KTaO3/BaGeO3 on KTaO3(001) was studied in an ML model of a dielectric-dependent hybrid+SOC (remark: this method failed a lab check), where its electron barrier from the first layer into the second equals -1.79 eV.
Within ML-r²SCAN, the (170) surface of BaPdSb2 (space group Cmcm) is found to have a work function of 3.49 eV.
Within ML-HSE06 on a learned potential's paths, Mg diffusion via vacancies in MgCdS<sub>2</sub> (space group Pmc2<sub>1</sub>, #26) (ion charge: 2, path: the easiest) is found to have a migration barrier of 0.94 eV.
Within ML-r2SCAN+rVV10 with HSE06 band edges, a Fm-3m PbSe(110)/R-3m TlSbTe<sub>2</sub>(10-14) stack is found to have a valence offset (film less substrate) of -0.34 eV.
BaAg4As2 (space group P42/mnm) was studied in ML-r²SCAN, where its plasma frequency equals 2.27 eV.
Within ML-r2SCAN+D3, Ge<sub>15</sub>As<sub>12</sub>Sb<sub>27</sub>Te<sub>35</sub>Se<sub>11</sub> glass (at.%) (remark: a learned potential made the glass) is found to have a predicted gap without tail states of 1.04 eV.
Within ML-r²SCAN, GdCoGa<sub>5</sub> (001) (space group P4/mmm, #123) is found to have an adsorption energy of Cl by r2SCAN of -1.98 eV.
Ca24Bi15O60(NO4) (space group R3m) was studied in ML-r²SCAN, where its predicted band gap equals 1.34 eV.